Every entry in this file is a machine-learned estimate of what the listed functional would return, not a calculated or measured result. Some random noise has been added.

The impurity-modified work of separation that estimated r2SCAN+rVV10 assigns to NiAl(110) deposited over Ti at 8.7 atoms per nm² on orthorhombic perovskite-type LaScO3(100) (remark: this method failed a lab check: a work of adhesion's change between two substrates) is 2.20 J/m2.
Estimated relaxed work of adhesion for Rh(111) on PtCoO2(01-12) (delafossite structure) with a sheet density of 2.9e14 C atoms per cm² where the two meet (remark: this method has passed no lab check, and failed one on pairs that react) (estimated r2SCAN+rVV10): 2.4 J/m2.
The estimated r2SCAN prediction for the relaxed separation energy per unit area of the Cd(0001)/lithium niobate-type LiNbO3(11-20) junction incorporating 0.45 ML of C (remark: not checked against measurements) is 0.2 J/m².
Estimated relaxed work of separation for the Ag(001)/W2C(111) (ζ-Fe2N structure) interface with 3.1e14 atoms/cm² of C (remark: not checked against measurements) (estimated r2SCAN): 1.76 J/m2.
For Ir(111)/LaPO4(001) (monazite structure) with a sheet density of 3.3e14 P atoms per cm² between film and substrate (remark: this method failed a lab check: a work of adhesion's change between two substrates), we find the estimated r2SCAN+rVV10 relaxed separation work to be about 0.44 J/m2.
Using estimated r2SCAN, we find that the relaxed work of adhesion for CoAl(110) in contact with Hf-ended HfB2(0001) (aluminium diboride structure) across an interface containing O at 0.44 monolayer coverage (remark: not checked against measurements) is 0.9 J/m².
For the relaxed separation energy per unit area of the interface between Sn(100) and TaN(001) (rock salt structure) containing a sheet density of 8.3e14 B atoms per cm² (remark: not checked against measurements), estimated r2SCAN yields about 1.1 J/m².
Modelling the Pd(111)/ZrO2(111) (baddeleyite structure) boundary decorated with 12.1 Mn atoms per square nanometre (remark: not checked against measurements) with estimated r2SCAN, one finds that the relaxed separation work (lower of the values for leaving the impurity on the film or on the substrate) is 1.4 J/m2.
For B-ended ScB2(11-21) (aluminium diboride structure) coated with Mg(0001), with H at 4.8 atoms per nm² at the boundary (remark: this method has passed no lab check, and failed one on pairs that react), the relaxed separation energy per unit area expected from estimated r2SCAN+rVV10 is 2.06 J/m².
